Approximate values from a learned model for real and hypothetical materials (not simulated directly):

ML-r²SCAN run on Ca6TiO8 in Fm-3m finished: vibrational free energy (50 K) = 60.1 meV/atom
ML-r²SCAN+rVV10 run on Ba2HfSe4 in P42/ncm finished: vibrational free energy (50 K) = 18.7 meV/atom
ML-r²SCAN run on As3Se4 in C2/m, #12 finished: vibrational free energy (50 K) = 21.4 meV/atom
ML-r²SCAN+U run on Mn2CuWO6 in P1, #1 finished: vibrational free energy (50 K) = 62.1 meV/atom
ML-r²SCAN run on Ba3S4 in C2/m finished: vibrational free energy (50 K) = 26.0 meV/atom
ML-r²SCAN run on BaZr2O5 in Cmcm, #63 finished: vibrational free energy (50 K) = 59.1 meV/atom
ML-r²SCAN+rVV10 run on AuS2N5 in P-3, #147 finished: vibrational free energy (50 K) = 95.7 meV/atom
ML-r²SCAN+rVV10 run on Ag2In2Te3O in C2, #5 finished: vibrational free energy (50 K) = 23.1 meV/atom
ML-r²SCAN+U run on cobalt(II) fluorosulfate (CoS2O6F2) in P-3, #147 finished: vibrational free energy (50 K) = 92.0 meV/atom
ML-r²SCAN run on Ba3SrZrSn2N6 in C2/m finished: vibrational free energy (50 K) = 46.3 meV/atom
ML-r²SCAN+rVV10 run on Al7Zn10 in R32 finished: vibrational free energy (50 K) = 31.8 meV/atom
ML-r²SCAN run on GdAg2O4 in C2/c finished: vibrational free energy (50 K) = 55.1 meV/atom
ML-r²SCAN+rVV10 run on chalcopyrite Ga0.5Al0.5P finished: vibrational free energy (50 K) = 52.4 meV/atom
ML-r²SCAN run on RbCr3Se5 in C2/m, #12 finished: vibrational free energy (50 K) = 29.8 meV/atom
ML-r²SCAN run on Sr3Pt2Au3O12 in P1 finished: vibrational free energy (50 K) = 61.1 meV/atom
ML-r²SCAN run on LaNi4Al in Cmmm finished: vibrational free energy (50 K) = 33.8 meV/atom
ML-r²SCAN+rVV10 run on ordered Ba0.8Ca0.2Te in R-3m, #166 finished: vibrational free energy (50 K) = 14.9 meV/atom
ML-r²SCAN run on ZrPa(PO4)3 in R3c, #161 finished: vibrational free energy (50 K) = 89.6 meV/atom
ML-r²SCAN run on C7H10N2O2 in P-1 finished: vibrational free energy (50 K) = 208.4 meV/atom
ML-r²SCAN+U run on Li12V4Ni3Se3O28 in C2, #5 finished: vibrational free energy (50 K) = 75.0 meV/atom
ML-r²SCAN+rVV10 run on Ag2HgGeSe3S in Pmn2_1, #31 finished: vibrational free energy (50 K) = 22.3 meV/atom
ML-r²SCAN run on titanium monotelluride (TiTe) in P-6m2, #187 finished: vibrational free energy (50 K) = 31.4 meV/atom
ML-r²SCAN run on KLa2ZnF9 in Cc, #9 finished: vibrational free energy (50 K) = 41.3 meV/atom
ML-r²SCAN run on ScSb2 in I4/mcm, #140 finished: vibrational free energy (50 K) = 22.8 meV/atom
ML-r²SCAN run on Cu6Si3S8O4 in P4_2/nnm, #134 finished: vibrational free energy (50 K) = 56.3 meV/atom
ML-r²SCAN+U run on BaY2NiO5 in Immm finished: vibrational free energy (50 K) = 53.3 meV/atom
ML-r²SCAN+U run on calcium manganite (CaMnO3) in P6_3/mmc, #194 finished: vibrational free energy (50 K) = 68.9 meV/atom
ML-r²SCAN run on Cs2GdGeF9 in Cm, #8 finished: vibrational free energy (50 K) = 45.2 meV/atom
ML-r²SCAN+U run on SrPtCo2F8 in P-1, #2 finished: vibrational free energy (50 K) = 46.0 meV/atom
ML-r²SCAN run on lanthanum platinum borocarbide (LaPt2B2C) in I4/mmm, #139 finished: vibrational free energy (50 K) = 59.4 meV/atom
ML-r²SCAN+rVV10 run on Mg2Ag2SnTe4Se in Cc, #9 finished: vibrational free energy (50 K) = 21.5 meV/atom
ML-r²SCAN+rVV10 run on LiPb2Br5 in C2/c, #15 finished: vibrational free energy (50 K) = 15.4 meV/atom